BaAt3 (space group P21/m, no. 11) was studied in ML-r2SCAN meta-GGA, where its mean linear thermal expansion at 300 K equals 26 ppm/K. Within ML-r²SCAN, quasi-harmonic to first order, CsSrTaO4 (space group Pnma, no. 62) is found to have a mean linear thermal expansion at 300 K by r2SCAN of 15 10⁻⁶/K. NiSnBN (space group P2/m) was studied in ML-r2SCAN meta-GGA, where its mean linear thermal expansion at 300 K equals 10 ppm/K. CsBC7 (space group P63/mmc, no. 194) was studied in ML-r2SCAN meta-GGA, where its mean linear thermal expansion at 300 K equals 7 ppm/K. Within ML-r2SCAN meta-GGA, Mg5Se2S3 (space group P-3c1, no. 165) is found to have a mean linear thermal expansion at 300 K of 15 ppm/K. Within ML-r2SCAN meta-GGA, Y2Ir3CuAl4 (space group P-4m2, no. 115) is found to have a mean linear thermal expansion at 300 K of 9 ppm/K. GdY2N3 (space group P-3m1, no. 164) was studied in ML-r2SCAN meta-GGA, where its mean linear thermal expansion at 300 K equals 9 ppm/K. AlSb4Pt3 (space group P4/mmm, no. 123) was studied in ML-r²SCAN, quasi-harmonic to first order, where its mean linear thermal expansion at 300 K by r2SCAN equals 10 10⁻⁶/K. Within ML-r2SCAN meta-GGA, YP4O6 (space group P4/mmm, no. 123) is found to have a mean linear thermal expansion at 300 K of 8 ppm/K. Sr6Al5Si8B3 (space group R3, no. 146) was studied in ML-r2SCAN meta-GGA, where its mean linear thermal expansion at 300 K equals 10 ppm/K. Within ML-r²SCAN, quasi-harmonic to first order, MnCrSeO6 (space group P21212, no. 18) is found to have a mean linear thermal expansion at 300 K by r2SCAN of 10 10⁻⁶/K. Within ML-r²SCAN+rVV10, quasi-harmonic to first order, TlAu31S16 (space group R-3m, no. 166) is found to have a mean linear thermal expansion at 300 K by r2SCAN of 7 10⁻⁶/K. Within ML-r²SCAN, quasi-harmonic to first order, La2Sc6S3O9 (space group Ia-3, no. 206) is found to have a mean linear thermal expansion at 300 K by r2SCAN of 9 10⁻⁶/K. Within ML-r2SCAN meta-GGA, HgSb2O6 (space group Pnma, no. 62) is found to have a mean linear thermal expansion at 300 K of 6 ppm/K. Within ML-r²SCAN, quasi-harmonic to first order, Ta3Mn2Os4 (space group I41/amd, no. 141) is found to have a mean linear thermal expansion at 300 K by r2SCAN of 6 10⁻⁶/K. MgIn2S4 (space group Cmcm, no. 63) was studied in ML-r²SCAN, quasi-harmonic to first order, where its mean linear thermal expansion at 300 K by r2SCAN equals 11 10⁻⁶/K.